ML-DFT-HSE06 predicts that Mo2H24W4O3 [Pna2_1] has a n of 2.14.

ML-DFT-r2SCAN gives U5Co2(100) [C2/c] a directionally averaged tensile surface stress of 1.67 N/m.